Output of a DFT surrogate for materials that may not exist

Q: What does ML-PBEsol+SOC give for Al6RuTe2 (P-62m)?
A: The phonon-limited resistivity at 300 K is 47 μΩ cm.

Task: estimate the ML-RPBE result for the Li₂CuP(112̄0) surface (P6₃/mmc).
Answer: adsorption energy of O by RPBE -0.06 eV

Q: What does ML-DFT (r2SCAN) give for Ba₂Pd(PO₄)₂ (C2/m)?
A: The hole mass is 6.3 m_e.

Task: estimate the ML-DFT (r2SCAN) result for a WSi₂ contact to ZnTe(110).
Answer: interface energy 2.12 J/m²

Task: estimate the ML-DFT (r2SCAN) result for the CeAs₂P₃(101̄) surface (P2₁/m).
Answer: surface energy 0.48 J/m²

Q: What does ML-hybrid DFT (HSE06) give for CoSi₃P₃ (Cm)?
A: The estimated band gap is 1.50 eV.

Task: estimate the ML-DFT (r2SCAN) result for RhIr₂InB (P4/mmm).
Answer: plasma frequency 3.75 eV

Q: What does ML-HSE06+SOC give for GaAs/In0.5Al0.5P on AlAs0.8125Sb0.1875(001) (remark: this method failed a lab check)?
A: The electron barrier from the first layer into the second is 0.26 eV.

Task: estimate the ML-DFT (r2SCAN) result for ScNbGeSe3O3 (P2).
Answer: estimated band gap 0.79 eV

Task: estimate the ML-DFT (r2SCAN) result for PtRh on an a-HfO₂ substrate, interfacial oxygen 7 nm⁻² (remark: a learned potential made the glass).
Answer: unrelaxed work of separation 1.89 J/m²

Task: estimate the ML-r²SCAN+rVV10 with HSE06 band edges result for a film of Ca₂V₂O₇(001) on GeSe(001).
Answer: valence offset (film less substrate) -3.38 eV

Task: estimate the ML-DFT (r2SCAN) result for a dilute As impurity in Zr (P6/mmm).
Answer: heat of solution from its element -1.54 eV

Task: estimate the ML-DFT (r2SCAN) result for ZrTa₃N₆ (Pmc2₁).
Answer: phonon-limited resistivity at 300 K 126 μΩ cm

Task: estimate the ML-HSE06+SOC result for the In₀.₂₅Ga₀.₇₅As₀.₀₆₂₅Sb₀.₉₃₇₅/AlₓGa₁₋ₓSb (x = 0.1875) heterojunction, coherently strained to (001)-oriented GaSb (remark: this method failed a lab check).
Answer: hole barrier from the first layer into the second 0.13 eV

Task: estimate the ML-DFT (r2SCAN) result for Os₆PdRh₅ (Cmmm).
Answer: estimated band gap 0.00 eV

Task: estimate the ML-r²SCAN+rVV10 with HSE06 band edges result for a film of AgMg(110) on SrO-terminated SrTiO₃(001).
Answer: electron barrier 0.40 eV